Q: What does ML-r2SCAN with HSE06 band edges give for As on Si's site in SiO2 [P3221] (in the growth that favours it most) (remark: further charges may be stable)?
A: The formation energy with Fermi level in mid gap is 1.65 eV.

Task: estimate the ML-r2SCAN with HSE06 band edges result for the F_S defect in wurtz-stannite Cu2ZnSiS4 (optimal growth conditions for forming the defect) (remark: further charges may be stable).
Answer: formation energy with Fermi level in mid gap 1.96 eV

Q: What does an ML model of the study of a defect (r2SCAN+rVV10, against HSE06's band edges) give for Se on Te's site in Ag2MgSiTe4 [I-42m] (remark: further charges may be stable)?
A: The defect's formation energy in mid-gap, under the growth that favours it is 0.21 eV.

Q: What does ML-r2SCAN with HSE06 band edges give for the F_O defect in Y2WO6 [P212121] (optimal growth conditions for forming the defect) (remark: further charges may be stable)?
A: The formation energy with Fermi level in mid gap is -0.72 eV.

Task: estimate the ML-r2SCAN with HSE06 band edges result for the V_Ca defect in gamma-Ca2GeO4 (optimal growth conditions for forming the defect) (remark: further charges may be stable).
Answer: formation energy with Fermi level in mid gap 2.36 eV

Q: What does ML-r2SCAN with HSE06 band edges give for Co on Cu's site in LaCuOS [P4/nmm] (in the growth that favours it most) (remark: further charges may be stable)?
A: The formation energy with Fermi level in mid gap is 0.82 eV.

Task: estimate the ML-r2SCAN with HSE06 band edges result for interstitial H in Pb3GeO5 [P21] (in the growth that favours it most) (remark: further charges may be stable).
Answer: formation energy with Fermi level in mid gap 0.48 eV

Task: estimate the ML-r2SCAN with HSE06 band edges result for the F_O defect in Pb2ScSbO6 [R3] (optimal growth conditions for forming the defect) (remark: further charges may be stable).
Answer: formation energy with Fermi level in mid gap 0.32 eV